Estimates from a network trained on simulations for real and hypothetical materials (not calculations).

[ML-r2SCAN+U] ZnMn3V2O9 in P3c1: hole DOS effective mass = 7 m_e